ML estimates for known or invented materials (not first-principles results).

compound & space group & case & functional & site-exchange energy for two neighboring atoms [eV] \\
\hline
orthorhombic HfTi6Sn & Amm2 & Hf–Sn exchange defect, charge: 0 & ML-r2SCAN meta-GGA & 0.64 \\
CaAl4O8 & P-1 & Ca and Al on each other's sites, charge: 0 & ML-r2SCAN+U & 2.75 \\
orthorhombic Al2Mo3O12 & Pbcn & Al–Mo exchange defect, charge: 0 & ML-r2SCAN meta-GGA & 4.71 \\
RbKS & Pnma & K and Rb on each other's sites, charge: 0 & ML-r2SCAN+rVV10 & 0.17 \\
rhombohedral KRhO2 & R-3m & K–Rh exchange defect, charge: 0 & ML-r2SCAN meta-GGA & 5.09 \\
cubic Ba2NbWO6 & Fm-3m & Nb–W exchange defect, charge: 0 & ML-r2SCAN+U & 0.99 \\
RuSi2 & Fm-3m & Ru and Si on each other's sites, charge: 0 & ML-r2SCAN meta-GGA & 1.95 \\
monoclinic Hf2Se3 & Cc & Hf–Se exchange defect, charge: 0 & ML-r2SCAN+rVV10 & 7.30 \\
rhombohedral InAlP2 & R3m & Al–In exchange defect, charge: 0 & ML-r2SCAN+rVV10 & -0.20 \\
cubic ScSb & Fm-3m & Sb–Sc exchange defect, charge: 0 & ML-r2SCAN+rVV10 & 6.88 \\
orthorhombic RbV(HPO3)2 & Cmc2_1 & V–Rb exchange defect, charge: 0 & ML-r2SCAN+U & 4.81 \\
cubic V3Ag & Pm-3n & Ag–V exchange defect, charge: 0 & ML-r2SCAN meta-GGA & 0.42 \\
orthorhombic YPdAl4 & Cmcm & Pd–Y exchange defect, charge: 0 & ML-r2SCAN meta-GGA & 2.57 \\
tetragonal InPtCo3 & I4mm & Pt–Co exchange defect, charge: 0 & ML-r2SCAN meta-GGA & 0.15 \\
orthorhombic ZrSe5 & Cmcm & Se–Zr exchange defect, charge: 0 & ML-r2SCAN+rVV10 & 2.65 \\
V5Mg4 & C2/m & Mg and V on each other's sites, charge: 0 & ML-r2SCAN meta-GGA & 0.73 \\